Properties predicted by machine learning for possibly hypothetical materials (not simulated directly):

formula  functional  remark  result
junction between lanthanum gallate and KTaxNb1−xO3 (x = 0.25) grown on LaGaO3(001)  an ML model of a dielectric-dependent hybrid+SOC  this method failed a lab check  barrier height for electrons going from LaGaO3 to KTa0.25Nb0.75O3 -2.7 eV
junction between β-AlGaO3 and β-(AlxGa1−x)2O3 (x = 0.375) grown on β-Al1.25Ga0.75O3(001)  an ML model of a dielectric-dependent hybrid+SOC  this method failed a lab check  barrier height for electrons going from β-AlGaO3 to β-Al0.75Ga1.25O3 -0.3 eV
junction between silver niobate and PbZrxHf1−xO3 (x = 0.75) grown on SrTiO3(001)  an ML model of a dielectric-dependent hybrid+SOC  this method failed a lab check  barrier height for electrons going from AgNbO3 to PbZr0.75Hf0.25O3 0.9 eV
junction between PbZrxTi1−xO3 (x = 0.5) and silver tantalate grown on K0.5Ag0.5TaO3(001)  an ML model of a dielectric-dependent hybrid+SOC  this method failed a lab check  barrier height for electrons going from PbZr0.5Ti0.5O3 to AgTaO3 -0.2 eV
junction between PbHfxSn1−xO3 (x = 0.5) and YxBi1−xScO3 (x = 0.5) grown on SrTiO3(001)  an ML model of a dielectric-dependent hybrid+SOC  this method failed a lab check  barrier height for electrons going from PbHf0.5Sn0.5O3 to Y0.5Bi0.5ScO3 1.3 eV
junction between β-In2O3 and β-(AlxIn1−x)2O3 (x = 0.75) grown on β-Al0.75In0.5Ga0.75O3(001)  an ML model of a dielectric-dependent hybrid+SOC  this method failed a lab check  barrier height for electrons going from β-In2O3 to β-Al1.5In0.5O3 1.9 eV
junction between strontium stannate and SrxPb1−xTiO3 (x = 0.5) grown on LaAl0.75Sc0.25O3(001)  an ML model of a dielectric-dependent hybrid+SOC  this method failed a lab check  barrier height for electrons going from SrSnO3 to Sr0.5Pb0.5TiO3 -0.5 eV
junction between BaZrxTi1−xO3 (x = 0.75) and lanthanum yttrium oxide grown on PrScO3(001)  an ML model of a dielectric-dependent hybrid+SOC  this method failed a lab check  barrier height for electrons going from BaZr0.75Ti0.25O3 to LaYO3 2.7 eV
PbZr0.25Ti0.75O3/KNbO3 on SrHf0.75Ti0.25O3(001)  an ML model of a dielectric-dependent hybrid+SOC  this method failed a lab check  barrier height for electrons going from PbZr0.25Ti0.75O3 to KNbO3 -0.3 eV
junction between BaxSr1−xHfO3 (x = 0.5) and KxAg1−xSbO3 (x = 0.5) grown on BaTiO3(001)  an ML model of a dielectric-dependent hybrid+SOC  this method failed a lab check  barrier height for electrons going from Ba0.5Sr0.5HfO3 to K0.5Ag0.5SbO3 -4.0 eV
junction between YxBi1−xScO3 (x = 0.5) and sodium antimonate grown on KSbO3(001)  an ML model of a dielectric-dependent hybrid+SOC  this method failed a lab check  barrier height for electrons going from Y0.5Bi0.5ScO3 to NaSbO3 -2.6 eV
junction between YAlxSc1−xO3 (x = 0.5) and strontium germanate grown on KNbO3(001)  an ML model of a dielectric-dependent hybrid+SOC  this method failed a lab check  barrier height for electrons going from YAl0.5Sc0.5O3 to SrGeO3 -4.0 eV
junction between lanthanum scandate and strontium stannate grown on PbTiO3(001)  an ML model of a dielectric-dependent hybrid+SOC  this method failed a lab check  barrier height for electrons going from LaScO3 to SrSnO3 -2.5 eV
junction between β-Al1.25In0.25Ga0.5O3 and β-Al1.5In0.25Ga0.25O3 grown on β-Al1.25In0.25Ga0.5O3(010)  an ML model of a dielectric-dependent hybrid+SOC  this method failed a lab check  barrier height for electrons going from β-Al1.25In0.25Ga0.5O3 to β-Al1.5In0.25Ga0.25O3 0.2 eV
junction between β-Al1.25In0.5Ga0.25O3 and β-Y2O3 grown on β-AlIn0.5Ga0.5O3(010)  an ML model of a dielectric-dependent hybrid+SOC  this method failed a lab check  barrier height for electrons going from β-Al1.25In0.5Ga0.25O3 to β-Y2O3 1.5 eV
junction between strontium stannate and KxAg1−xNbO3 (x = 0.5) grown on SrHf0.25Ti0.75O3(001)  an ML model of a dielectric-dependent hybrid+SOC  this method failed a lab check  barrier height for electrons going from SrSnO3 to K0.5Ag0.5NbO3 -0.9 eV
junction between BaxCa1−xHfO3 (x = 0.5) and KxAg1−xSbO3 (x = 0.5) grown on LaAl0.75Lu0.25O3(001)  an ML model of a dielectric-dependent hybrid+SOC  this method failed a lab check  barrier height for electrons going from Ba0.5Ca0.5HfO3 to K0.5Ag0.5SbO3 -3.8 eV
junction between sodium tantalate and potassium tantalate grown on Ba0.5Ca0.5TiO3(001)  an ML model of a dielectric-dependent hybrid+SOC  this method failed a lab check  barrier height for electrons going from NaTaO3 to KTaO3 -0.4 eV
junction between AgTaxNb1−xO3 (x = 0.5) and LaAlxY1−xO3 (x = 0.75) grown on KTaO3(001)  an ML model of a dielectric-dependent hybrid+SOC  this method failed a lab check  barrier height for electrons going from AgTa0.5Nb0.5O3 to LaAl0.75Y0.25O3 2.8 eV
junction between lanthanum scandate and SrZrxHf1−xO3 (x = 0.5) grown on LaYO3(001)  an ML model of a dielectric-dependent hybrid+SOC  this method failed a lab check  barrier height for electrons going from LaScO3 to SrZr0.5Hf0.5O3 -0.4 eV
junction between β-(InxGa1−x)2O3 (x = 0.125) and β-Al0.25In0.5Ga1.25O3 grown on β-Al0.75Ga1.25O3(001)  an ML model of a dielectric-dependent hybrid+SOC  this method failed a lab check  barrier height for electrons going from β-In0.25Ga1.75O3 to β-Al0.25In0.5Ga1.25O3 -0.1 eV
β-Al0.25In1.75O3/β-AlIn0.25Ga0.75O3 on β-Ga2O3(−201)  an ML model of a dielectric-dependent hybrid+SOC  this method failed a lab check  barrier height for electrons going from β-Al0.25In1.75O3 to β-AlIn0.25Ga0.75O3 1.2 eV
junction between SrxCa1−xSnO3 (x = 0.5) and LaAlxY1−xO3 (x = 0.5) grown on LaAl0.5Ga0.5O3(001)  an ML model of a dielectric-dependent hybrid+SOC  this method failed a lab check  barrier height for electrons going from Sr0.5Ca0.5SnO3 to LaAl0.5Y0.5O3 2.4 eV
junction between β-AlInxGa1−xO3 (x = 0.5) and β-(AlxGa1−x)2O3 (x = 0.25) grown on β-Al0.25Ga1.75O3(010)  an ML model of a dielectric-dependent hybrid+SOC  this method failed a lab check  barrier height for electrons going from β-AlIn0.5Ga0.5O3 to β-Al0.5Ga1.5O3 0.5 eV